| crystal | symmetry | theory | remark | top optical phonon [cm⁻¹] |
|---|---|---|---|---|
| SrPtPbCl₆ (strontium platinum lead chloride) | I4̄c2 | ML-r2SCAN+rVV10 | without LO-TO splitting | 317 |
| Hf7Zr2N12 | C2/c | ML-r2SCAN meta-GGA | without LO-TO splitting | 758 |